Surrogate-model predictions

At the estimated hybrid DFT (HSE06) level, the H-Ni pair (H_{i}–Ni_{Al}) in theta-alumina (remark: shallow levels aren't counted) shows a (2-/0) transition level below the conduction band of 1.59 eV.

At the ML-estimated hybrid DFT (HSE06) level, the C-Ti pair (C_{i}–Ti_{Al}) in 2H-aluminum nitride (remark: shallow levels aren't counted) shows a (-/0) acceptor level above the valence band of 3.14 eV.

At the estimated hybrid DFT (HSE06) level, the Be-B pair (BeC–BSi) in 4H-silicon carbide (remark: shallow levels aren't counted) shows a (3-/2-) triple acceptor level above the valence band of 2.81 eV.

According to ML-hybrid DFT (HSE06), V_{Hf}-mediated Fe_{Hf} diffusion in polar orthorhombic hafnium oxide in Pca21, #29 (5- charge state) has a migration barrier of 2.49 eV.